| formula | space group | method | ρλ product along the best axis [×10⁻¹⁶ Ω m²] |
|---|---|---|---|
| hexagonal TaZr2Ga6 | P6/mmm | ML-DFT (r2SCAN) | 13 |